Machine-learning estimates for real and hypothetical materials (not simulated directly).

At the ML-r2SCAN with HSE06 band edges level, an O monovacancy (V_O) in Cd₂YTaO₆ in No. 225 (remark: further charges may be stable) shows a donor level (+/0) above Ev of 3.29 eV.
According to ML-DD-RSH-CAM, a Mg atom occupying a Na lattice site (Mg_Na) in KNa₂BO₃ in No. 59 (remark: further charges may be stable) has a donor level (+/0) above Ev of 7.10 eV.
At the ML-HSE06 level, a Pb atom occupying a Bi lattice site (Pb_Bi) in BiInS₃ in No. 62 (remark: further charges may be stable) shows a donor level (+/0) above Ev of 0.46 eV.
According to ML-HSE06, an As monovacancy (V_As) in ordered In₀.₂₅Ga₀.₇₅As in No. 121 (remark: further charges may be stable) has a donor level (+/0) above Ev of 0.81 eV.
According to ML-r2SCAN with HSE06 band edges, a Si atom occupying an Al lattice site (Si_Al) in Al₅As₃S₃ in No. 25 (remark: further charges may be stable) has a donor level (+/0) above Ev of 2.08 eV.
At the ML-HSE06 level, a F atom occupying a N lattice site (F_N) in Ca₄MgSi₂N₆ in No. 70 (remark: further charges may be stable) shows a donor level (+/0) above Ev of 2.54 eV.
At the ML-r2SCAN with HSE06 band edges level, Al on Cu's site in Cu2InTiS4 in I-4 (remark: further charges may be stable) shows a donor level (+/0) above Ev of 1.08 eV.
According to ML-HSE06, the H interstitial (Hᵢ) in ordered In₀.₅Sc₀.₅N in No. 33 (remark: further charges may be stable) has a donor level (+/0) above Ev of 2.65 eV.